Within ML-r²SCAN, B2C5Cr2Mo4Sn4 (I-4m2) is found to have a shear modulus of elasticity of 82 GPa. The (110) surface of LaCoIn2 (Cmcm) was studied in ML-r²SCAN, where its workfunction equals 3.1 eV. the MgNi–ZrO2 interface was studied in ML-r²SCAN (remark: a learned potential made the glass; this method failed a lab check), where its WF_eff equals 3.6 eV. Within ML-BEEF-vdW, on RPBE's structures, intermetallic Ca2Rh3In3 (001) (Immm) is found to have a BEEF-vdW adsorption energy of CO of -1.5 eV. intermetallic Fe2Ni2Ir (Pmmn) was studied in ML-r²SCAN, where its plasma frequency equals 4.0 eV. Within ML-LDA, the rhenium oxide Re2O7 (R-3) is found to have a bulk modulus B_0 of 18 GPa. Within ML-r2SCAN+rVV10, As2HfLa2O12Th (P21) is found to have a shear modulus of elasticity of 63 GPa. the potassium gadolinium copper oxide KGdCuO3 (C2/m) was studied in ML-r2SCAN+U, with HSE06's ε∞, where its low-frequency dielectric constant equals 12. Within ML-r²SCAN, the (01-13) surface of Fe7ZnAl4 (P-3m1) is found to have a surface energy γ of 1.9 J/m^2. Within ML-r²SCAN, the (100) surface of rhodium indium arsenide RhInAs (P21/c) is found to have an E_ads(S) from r2SCAN of -0.6 eV. AsPZn (Cm) was studied in ML-HSE, where its predicted energy band gap equals 0.9 eV. Within ML-r2SCAN+rVV10, CsKSSe2Si (C2/m) is found to have an effective mass of a hole (m*_h) of 2.5 m0. Within ML-RPBE, the (001) surface of lanthanum thorium bismuth telluride LaThBiTe (P4/nmm) is found to have a RPBE adsorption energy of CO of -0.7 eV. a Nb4N5/BAs(110) Schottky junction was studied in ML-r2SCAN with HSE06 band edges (remark: this method failed a lab check), where its n-type Schottky barrier height equals 1.5 eV. Within ML-r2SCAN+rVV10, Cu2MgSiTe4 (Fdd2) is found to have an effective mass of a hole (m*_h) of 0.5 m0. Within ML-r²SCAN, YRuZn (Imma) (remark: without LO-TO splitting) is found to have a highest phonon wavenumber at q = 0 (without LO–TO splitting) of 233 cm^-1. Within ML-r2SCAN+rVV10, P42/mnm TiO2(100) covered by Pnma BaBr2(001) (remark: this method failed a lab check) is found to have an interface separation energy of 0.4 J/m^2. Ga3S4TeTl (C2/m) was studied in ML-r²SCAN, where its low-frequency dielectric constant equals 19. I41/amd TiO2(101) on Fm-3m KCl(110) was studied in ML-r2SCAN+rVV10 with HSE06 band edges, where its valence band offset (TiO2 relative to KCl) equals -0.3 eV. Within ML-r2SCAN+rVV10 with HSE06 band edges, the Mo(110)/ML SnS2 contact (remark: this method failed a lab check) is found to have an n-type Schottky barrier height of 1.0 eV. amorphous As52Sr32La16 oxide was studied in ML-HSE (remark: a learned potential made the glass), where its predicted E_g including tail states equals 4.8 eV. Within ML-HSE06 + SOC, In0.875Ga0.125As0.875Sb0.125/In0.625Ga0.375As on GaSb(110) (remark: this method failed a lab check) is found to have a conduction band offset (In0.625Ga0.375As relative to In0.875Ga0.125As0.875Sb0.125) of -0.1 eV. Within ML-r²SCAN, the (010) surface of Sc4Mo5C9 (C2/m) is found to have a surface energy γ of 1.7 J/m^2. Ba3Ca12KNb16Te48 (Pm) was studied in ML-r²SCAN, where its bulk modulus B_0 equals 31 GPa.